| formula | space group | case | method | remark | result |
|---|---|---|---|---|---|
| Al | P6_3/mmc | dilute In dopant | ML-r²SCAN | - | E_sol relative to the pure solute element 0.86 eV |
| TlCuTe | P21/m | - | ML-r²SCAN+rVV10 | - | conduction-band effective mass 0.238 m_0 |
| Mg4NiPt5 | C2221 | - | ML-r²SCAN | - | Drude plasma energy ħΩ_p 4.62 eV |
| ScGaO4 | R-3m | - | ML-r²SCAN+U | - | ΔHf -2.25 eV atom⁻¹ |
| TiPd7O16 | Immm | - | ML-r²SCAN | - | ΔHf -0.82 eV atom⁻¹ |
| MgHg2Cd2S5 | I-4m2 | neutral Cd vacancy, Cd-rich | ML-r²SCAN+rVV10 | - | defect formation energy 3.71 eV |
| Mg2Zr | I4/mmm | - | ML-r²SCAN | - | ΔHf 0.04 eV atom⁻¹ |
| VTe | P6_3/mmc | - | ML-HSE06+D3 | - | ΔHf -0.67 eV atom⁻¹ |
| BeS | F-43m | P-on-S substitution (P_S) | an ML model of the study of a defect (r²SCAN, against HSE06's band edges, with one trapped carrier's self-interaction removed) | further charges may be stable | formation energy of the defect with the Fermi level at mid-gap, under growth conditions that favour it 0.97 eV |
| Mn2Fe7Co9Ru2 | P-43m | - | ML-r²SCAN | - | ΔHf -0.07 eV atom⁻¹ |
| ScNbO4 | P2_1/c | - | ML-HSE | - | predicted electronic band gap 3.99 eV |
| ZrZn2Ir | P4/mmm | - | ML-r²SCAN | - | elastic shear modulus 59 GPa |
| Mg15Bi | P-6m2 | - | ML-PBEsol+SOC | - | electron-phonon resistivity at 300 K 16.2 μΩ cm |
| Zr3ZnIrAuAl3 | P-6 | - | ML-r²SCAN | - | Drude plasma energy ħΩ_p 2.74 eV |
| LaVMo2S3O15 | P21 | Mo and La on each other's sites, charge: 0 | ML-r²SCAN+U | - | E_f (close antisite pair) 2.30 eV |
| Sr4NiRuO8 | Cmmm | neutral Ni-site vacancy (V_Ni), Ni-rich conditions | ML-r²SCAN+U | - | defect formation energy 4.47 eV |
| orthorhombic Ni2Si(101)/orthorhombic InSbS3(001) stack | - | - | ML-r²SCAN+rVV10 with HSE06 band edges | this method failed a lab check | electron barrier height 0.50 eV |
| Mn2Cu3Rh4 | C2/m | - | ML-r²SCAN | - | elastic shear modulus 75 GPa |
| cubic Nb3Al2C(110)/tetragonal AlInAs2(100) [zincblende (110)] stack | - | - | ML-r²SCAN+rVV10 with HSE06 band edges | this method failed a lab check | electron barrier height 0.61 eV |
| GeSe | P2_12_12_1 | - | ML-HSE | without LO-TO splitting | highest phonon wavenumber at q = 0 (without LO–TO splitting) 248 1/cm |
| SrKAlF6 | P-31c | - | ML-r²SCAN | - | ΔHf -3.82 eV atom⁻¹ |
| Ta | Im-3m | dilute W solute | ML-r²SCAN | - | E_sol relative to the pure solute element -0.17 eV |
| monolayer ZrSe3 on Sn(101) | - | - | ML-r²SCAN+rVV10 | - | rigid work of separation 0.73 J m-2 |
| Sr4ZrIrO9 | P-1 | vanadium-on-Zr substitution | ML-r²SCAN with HSE06 band edges | further charges may be stable | E(0/1+) - E_VBM 1.44 eV |